Rough figures, taken from calculations and perturbed at random

{"compound": "beta-silicon nitride", "system": "Al-vacancy pair (Al_Si–V_N)", "method": "approximate DFT-HSE06", "trap depth E_c − E_t (0/-1) [eV]": 2.37}